All values below are estimates from a machine-learned model of what the named method would give, not calculations or measurements. Some random noise has been added.

The short answer is that the estimated HSE06 binding energy (positive if they attract) (between neutral defects) for the manganese-aluminum pair (Mn$_{Si}$–Al$_{i}$) in zinc blende SiGe (an ordered alloy) is 2.63 eV.
For O at a substitutional site neighboring Sr at a substitutional site in diamond cubic Si (#227), the binding energy (positive if they attract) (between neutral defects) expected from estimated HSE06 is 3.6 eV.
Estimated HSE06 predicts the pair binding energy (neutral pair from neutral constituents, > 0 is attractive) for the cadmium–ruthenium complex (CdGe–RuGe) in zinc blende SiGe (#216, modeled as an ordered alloy) to be 0.2 eV.
Entry for the Sn<sub>Ge</sub>–W<sub>i</sub> pair in α-Ge: estimated HSE06 binding energy of the complex (neutral defects, > 0 is attractive) = 0.08 eV.
Result for the Na_{Si}-Ag_{Si} complex in silicon-I, estimated HSE06 level, association energy for neutral defects (energy released on pairing): about 1.5 eV.
We report the estimated HSE06 binding energy (positive if they attract) (between neutral defects) for a H_Si-Co_i pair in diamond cubic Si (Fd-3m) as 3.07 eV.
In this work, the binding energy of the complex for neutral defects (positive = bound) for the Nb_i–Ta_i pair in zinc-blende SiGe (ordered mixed crystal) at the estimated HSE06 level is 0.7 eV.
Estimated HSE06 predicts the pairing energy for neutral defects (positive means attraction) for Co on Si's site next to interstitial Sc in zinc-blende SiGe (F-43m, an ordered alloy) to be 2.2 eV.
For the incremental interstitial binding energy of diamond cubic Si (Fd-3m) containing an interstitial palladium atom attached to a single As2V defect (remark: all defects neutral), estimated HSE06 yields 3.07 eV.
Turning to a Na–Li defect pair (Naᵢ–Li_Si) in silicon-I, the estimated HSE06 E_b for neutral defects (positive means attraction) amounts to 1.91 eV.
In the estimated HSE06 description of a C atom occupying a Ge lattice site paired with a vanadium atom occupying a Ge lattice site in zinc blende SiGe (an ordered alloy), the pair binding energy for neutral pair from neutral constituents (> 0 is attractive) is 0.3 eV.
Method: estimated HSE06; property: binding energy (positive if they attract) (between neutral defects); structure: a complex of Zr at an interstitial site and a Bi substitutional in diamond-cubic Ge (Fd-3m, No. 227); value: about 0.6 eV.
For an extra ruthenium atom between lattice sites held at the dopant-decorated vacancy S3V in Si-I, the interstitial trapping energy (energy before capture minus energy after, neutral charge states throughout) expected from estimated HSE06 is about 1.5 eV.
Modelling iron on a lattice site neighboring the hydrogen interstitial in α-germanium with estimated HSE06, one finds that the E_bind (neutral defects, positive means attraction) is 1.9 eV.
